Machine-learning estimates, not calculations

Compound & Space group & System & Method & Binding energy (positive if they attract) (Re_Ga(+3) + Sb_Ga(+2) → Re_Ga–Sb_Ga(+5)) [eV] \\
\hline
beta-Ga₂O₃ & C2/m & Sb-on-Ga substitution adjacent to a Re-on-Ga substitution & ML-HSE06 hybrid DFT & -1.91 \\